Machine-learning estimates, not calculations

[ML-predicted r²SCAN+rVV10] cubic ErMg(100)/orthorhombic YSi(111) junction: work of separation = 2.1 J/m²